ML estimates for materials that may not exist:

We ran ML-DFT-r2SCAN on Se and Y on each other's sites in Y4Se7 in P-42m (charge: 0) and found that its defect formation energy E_form of a closely spaced antisite pair is 4.39 eV.